Machine-learning estimates, not calculations

{"formula": "carbon", "sg": "Fd-3m", "case": "complex formed by the Na interstitial and the Mn interstitial", "xc": "ML-HSE06", "complex binding energy (energy cost of separating the pair) for Mn_i^× + Na_i^• ⇌ (Mn_i-Na_i)^• [eV]": 0.99}
{"formula": "4H-SiC", "sg": "P63mc", "case": "Si on C's site next to a vacancy of C", "xc": "surrogate HSE06", "remark": "shallow levels aren't counted", "trap level Et − Ev (-1/-2) [eV]": 2.74}
{"formula": "theta-Al2O3", "sg": "C2/m", "case": "Cd on Al's site next to Ta on Al's site", "xc": "surrogate HSE06", "remark": "shallow levels aren't counted", "trap depth Ec − Et (+1/0) [eV]": 2.04}
{"formula": "2H-aluminum nitride", "case": "complex formed by the Be interstitial and Al-site B", "xc": "estimated HSE06", "complex binding energy (energy cost of separating the pair) for Fermi level at the conduction band minimum [eV]": 1.2}
{"formula": "monoclinic HfO2", "sg": "P21/c", "case": "interstitial N next to interstitial Na", "xc": "ML-estimated HSE06", "complex binding energy (energy cost of separating the pair) for N_i^••• + Na_i^• ⇌ (N_i-Na_i)^•••• [eV]": -0.19}
{"formula": "zincblende gallium(III) phosphide", "sg": "F-43m", "case": "complex formed by the Mn interstitial and Ga-site Ta", "xc": "estimated HSE06", "remark": "shallow levels aren't counted", "trap level Et − Ev (0/-1) [eV]": 1.98}
{"formula": "monoclinic zirconium dioxide", "sg": "P21/c", "case": "complex formed by the Li interstitial and Zr-site La", "xc": "ML-estimated HSE06", "complex binding energy (energy cost of separating the pair) for La_Zr′ + Li_i^× ⇌ (La_Zr-Li_i)′ [eV]": 0.21}
{"formula": "β-gallium(III) oxide", "sg": "C2/m", "case": "complex formed by the Mn interstitial and Ga-site Ti", "xc": "ML-estimated HSE06", "complex binding energy (energy cost of separating the pair) for neutral pair from neutral constituents [eV]": 0.2}
{"formula": "rutile titania", "sg": "P42/mnm", "case": "complex formed by Ti-site Ta and Ti-site Ca", "xc": "ML-predicted HSE06", "complex binding energy (energy cost of separating the pair) for Ca_Ti′′ + Ta_Ti^• ⇌ (Ca_Ti-Ta_Ti)′ [eV]": 0.1}
{"formula": "lanthana", "sg": "P-3m1", "case": "interstitial Mg diffusion, hexagonal, charge state 0", "xc": "surrogate HSE06", "migration barrier [eV]": 1.12}
{"formula": "tungstenite (tungsten disulphide)", "sg": "P63/mmc", "case": "complex formed by W-site Y and W-site Sn", "xc": "ML-HSE06", "complex binding energy (energy cost of separating the pair) for Fermi level in the middle of the gap [eV]": -0.3}
{"formula": "diamond cubic Si", "sg": "Fd-3m", "case": "I on Si's site next to Te on Si's site", "xc": "ML-predicted HSE06", "remark": "shallow levels aren't counted", "trap depth Ec − Et (+3/+2) [eV]": 0.97}